Values estimated by a neural network for real and hypothetical materials (not first-principles results)

ML-r2SCAN run on amorphous Ga-Zn-Ta-O (cation ratio Ga:Zn:Ta = 59:24:17) (remark: a learned potential made the glass) finished: static dielectric constant = 13.1
ML-HSE06+D3 run on Cu2As2HBr (P3m1) finished: estimated VBM–CBM gap = 1.00 eV
ML-HSE06 on a learned potential's paths run on Al₂SeO₆ (P4₂/mnm, No. 136), migration of the O interstitial, path: the easiest finished: migration energy barrier = 0.65 eV
ML-r2SCAN+rVV10 run on Cu(111) on HfGeO4(112) (scheelite structure) (remark: this method failed a lab check) finished: ideal work of separation = 1.57 J/m2
ML-r2SCAN run on HfTiO₄ (P2₁/c, No. 14) finished: isotopically pure average lattice thermal conductivity at 300 K (r2SCAN, BTE) = 5.1 W m-1 K-1
ML-r2SCAN run on Li₆UAl₄Fe₂(0001) surface (P6₃/mmc, No. 194) finished: surface energy σ = 0.73 J/m2
ML-HSE06 with spin–orbit coupling run on junction between Al₀.₇₅Ga₀.₂₅P₀.₈₁₂₅Sb₀.₁₈₇₅ and In₀.₀₆₂₅Ga₀.₉₃₇₅As₀.₉₃₇₅P₀.₀₆₂₅ grown on In₀.₅Al₀.₅As(001) (remark: this method failed a lab check) finished: barrier height for holes going from Al₀.₇₅Ga₀.₂₅P₀.₈₁₂₅Sb₀.₁₈₇₅ to In₀.₀₆₂₅Ga₀.₉₃₇₅As₀.₉₃₇₅P₀.₀₆₂₅ = -0.31 eV
ML-HSE06 run on Mn₈Co₃S₁₅ (Pmn2₁, No. 31) finished: estimated VBM–CBM gap = 0.00 eV
ML-r2SCAN+rVV10 run on Au(111)/PdCoO₂(011̄2) stack (remark: this method failed a lab check) finished: ideal work of separation = 1.44 J/m2
ML-PBEsol run on Sr₆P₂NS (P2₁/c, No. 14) finished: compression modulus = 42.6 GPa
ML-r2SCAN with HSE06 band edges run on Al₄C₃ (R3̄m, No. 166), substitutional Be on the Al site (remark: further charges may be stable) finished: (1-/0) thermodynamic transition level above the valence band edge = 0.06 eV
ML-RPBE run on Fe₅SiB₂(411) surface (I4/mcm, No. 140) finished: E_ads(Cl) from RPBE = -1.26 eV
ML-r2SCAN run on Ni₃PdSi₄(012) surface (P2₁/m, No. 11) finished: vacuum work function = 4.76 eV
ML-r2SCAN+rVV10 run on TiTe₂(0001)/triclinic HfZrO₄(110) [baddeleyite (110)] stack (remark: this method failed a lab check) finished: ideal work of separation = 0.46 J/m2
ML-r2SCAN+rVV10 with HSE06 band edges run on Cd4Te3Se (R3m), interstitial H, in the growth that favours it most (remark: further charges may be stable) finished: formation energy for EF in the middle of the band gap = 1.64 eV
ML-HSE06 run on Y₁₁Te₃C₇ (P2₁, No. 4) finished: estimated VBM–CBM gap = 0.00 eV
ML-r2SCAN run on Ru₂SeGa₂ (P4/mbm, No. 127) finished: estimated VBM–CBM gap = 0.00 eV
ML-r2SCAN+rVV10 run on MgSnSb₂ (I4̄2d, No. 122) finished: estimated VBM–CBM gap = 0.73 eV
ML-HSE06 run on Y₃Nb₇PN₃O₂₀ (F4̄3m, No. 216) finished: ε∞ = 4.91
ML-r2SCAN+D3 run on amorphous Ge30Si14As13Se43 (remark: a learned potential made the glass) finished: estimated band gap excluding tail states = 1.50 eV
ML-r2SCAN+rVV10 run on Ag(001)/YB₆(111) stack (remark: this method failed a lab check) finished: ideal work of separation = 1.45 J/m2
ML-r2SCAN+rVV10 run on Ca₂Sc₂BiSb (Pmmm, No. 47) finished: plasma frequency = 2.32 eV
ML-PBE0 run on SnBrCl₅ (P1̄, No. 2) finished: ε∞ = 2.99
ML-HSE06 on a learned potential's paths run on Ca₂Zr₂Ga₇Bi₄S₂₂ (P1, No. 1), S vacancy migration, ion charge: -2, path: the easiest finished: migration energy barrier = 0.95 eV